# Surrogate-model predictions for real and hypothetical materials (not simulated directly)

Formula  Symmetry  Functional  r2SCAN band gap with spin-orbit coupling [eV]
AgFH15Sb3Zn3  P2_1/c  ML-r2SCAN + SOC  3.1